Cs3Li2UF9 (space group R3m) by ML-HSE06 → estimated band gap 3.6 eV
Nd2IrS6 (space group P21/c) by ML-HSE06 (remark: 4f levels left out) → estimated band gap 0.9 eV
CsLiIn2S2Cl4 (space group P1) by ML-HSE06 → estimated band gap 3.7 eV
HgCd3Te4 (space group I-42m) by ML-HSE06 → estimated band gap 1.1 eV
CaVCl4 (space group P4/mnc) by ML-HSE06 → estimated band gap 4.3 eV
Ag3HSe2O8 (space group P-1) by ML-HSE06 → estimated band gap 2.6 eV
LaBaMnH6 (space group F-43m) by ML-HSE06 → estimated band gap 2.7 eV
LaAg2ClSn8 (space group P-1) by ML-HSE06 → estimated band gap 0.0 eV
La3Al2MoRhO12 (space group P21/m) by ML-HSE06 → estimated band gap 2.1 eV
NaMnCrTe3 (space group P-6c2) by ML-HSE06 → estimated band gap 0.0 eV
BaSrLi4F16 (space group Pbcn) by ML-HSE06 → estimated band gap 3.4 eV
La(CH3ON)2(HCO2)3 (space group P21) by ML-HSE06 → estimated band gap 6.1 eV
C3H5CuN4S (space group P21/c) by ML-HSE06 → estimated band gap 3.9 eV
Al4Ag3Bi3S2O21 (space group P-1) by ML-HSE06 → estimated band gap 3.7 eV
SrHf4Te8 (space group R-3m) by ML-HSE06 → estimated band gap 0.0 eV
YInN2 (space group Pnma) by ML-HSE06 → estimated band gap 1.9 eV
Cs3TlSc2S6 (space group P-3m1) by ML-HSE06 → estimated band gap 1.6 eV
TaAlZn2InRh6 (space group C2/m) by ML-HSE06 → estimated band gap 0.0 eV
BaMnPCl (space group P4/nmm) by ML-GW (G0W0 from r²SCAN) → estimated band gap 1.7 eV
ordered Ga0.75In0.25Se (space group P63mc) by ML-DD-RSH-CAM with spin-orbit coupling → estimated band gap 1.8 eV
TlPbPuBr6 (space group P-31c) by ML-HSE06 → estimated band gap 3.3 eV
ordered Ti0.25Hf0.75O2 (space group P-4m2) by ML-G0W0 with spin-orbit coupling → estimated band gap 5.2 eV
Eu2NiS4 (space group Pnma) by ML-HSE06 → estimated band gap 0.0 eV
Cs3NaP2Nb2 (space group C2/m) by ML-HSEsol → estimated band gap 0.0 eV